Estimates, from a fitted model

For each compound: ML-estimated electronic permittivity; ML-estimated rigidity modulus [GPa]; ML-estimated Debye temperature [kelvin]; ML-estimated atomic volume [Å³]; ML-estimated formation enthalpy [eV/atom]
KCo(MoO4)2 | 3.67 19 290 15.97 -1.9
Cd0.93In0.07S | 5.3 17 210 25.0 -0.76
TiSe3 [P21/m, No. 11] | 13.5 23 230 21.3 -1.0
MgTeH2O4 | 3.26 27 360 11.39 -1.6
Ag2PdPbSe4 | 13.4 13 150 23.9 -0.24
Ba2Bi2F16Ge3 | 2.61 18 230 16.04 -2.9
KGa(MoO4)2 | 3.25 20 300 16.03 -2.1
K6GeRu3Br20 | 4.17 6.1 130 30.9 -1.1